Rough figures, taken from calculations and perturbed at random

compound  space group  system  functional  remark  result
beta-Ga$_{2}$O$_{3}$  -  pair made of a germanium substitutional on gallium and a silicon substitutional on gallium  approximate HSE06 hybrid DFT  -  binding energy (positive if they attract) (Fermi level at mid-gap) -0.56 eV
AlN  -  pair made of a sulfur substitutional on nitrogen and a silicon substitutional on aluminum  approximate HSE06 hybrid DFT  -  binding energy (positive if they attract) (between neutral defects) 1.58 eV
α-quartz SiO2  P3221  Hf on Si's site next to a vacancy of Si  approximate HSE06 hybrid DFT  a lower state of Hf_Si–v_Si(+1) may be missing; Hf_Si–v_Si can rearrange into a lower defect  binding energy (positive if they attract) (Hf_Si(0) + v_Si(0) + h⁺ → Hf_Si–v_Si(+1)) 3.8 eV
monoclinic HfO$_{2}$  P2$_{1}$/c, no. 14  pair made of a scandium substitutional on hafnium and a strontium substitutional on hafnium  approximate HSE06 hybrid DFT  the host may rearrange around Sc_Hf–Sr_Hf(-1); the host may rearrange around Sr_Hf(0)  binding energy (positive if they attract) (Sc_Hf(-1) + Sr_Hf(0) → Sc_Hf–Sr_Hf(-1)) 0.51 eV
4H-CSi  -  pair made of a germanium substitutional on silicon and a magnesium substitutional on silicon  approximate HSE06 hybrid DFT  -  binding energy (positive if they attract) (Ge_Si(0) + Mg_Si(0) → Ge_Si–Mg_Si(0)) 0.3 eV
h-BN  -  pair made of a silicon substitutional on boron and a vacancy on the nitrogen sublattice  approximate HSE06 hybrid DFT  -  binding energy (positive if they attract) (Si_B(+1) + v_N(+1) → Si_B–v_N(+2)) 0.8 eV
zinc-blende AsB  -  pair made of an arsenic-on-boron antisite and a beryllium substitutional on boron  approximate HSE06 hybrid DFT  -  binding energy (positive if they attract) (Fermi level at the valence band's top) 0.9 eV
GaN  -  pair made of a carbon substitutional on nitrogen and a manganese substitutional on gallium  approximate HSE06 hybrid DFT  -  binding energy (positive if they attract) (C_N(-1) + Mn_Ga(0) → C_N–Mn_Ga(-1)) 0.13 eV
C  Fd-3m  P on C's site next to interstitial C  approximate HSE06 hybrid DFT  P_C–C_i(0) is lower with its parts further apart  binding energy (positive if they attract) (between neutral defects) 3.75 eV
HfZrO4  Pc  Sr on Hf's site next to Ta on Hf's site, an ordered alloy  approximate HSE06 hybrid DFT  Sr_Hf–Ta_Hf(-6) can rearrange into a lower defect; some electrons of Sr_Hf–Ta_Hf(-6) may be the host's own; Sr_Hf–Ta_Hf(-6) may not be converged; some electrons of Ta_Hf(-4) may be the host's own  binding energy (positive if they attract) (Sr_Hf(-2) + Ta_Hf(-4) → Sr_Hf–Ta_Hf(-6)) -0.48 eV
rutile TiO2  P42/mnm  Al on Ti's site next to Mg on Ti's site  approximate HSE06 hybrid DFT  sensitive to the host's soft mode  binding energy (positive if they attract) (Al_Ti(-1) + Mg_Ti(-2) → Al_Ti–Mg_Ti(-3)) -0.02 eV
monoclinic O$_{2}$Zr  -  pair made of a silicon substitutional on zirconium and a titanium substitutional on zirconium  approximate HSE06 hybrid DFT  -  binding energy (positive if they attract) (Si_Zr(0) + Ti_Zr(-1) → Si_Zr–Ti_Zr(-1)) 0.46 eV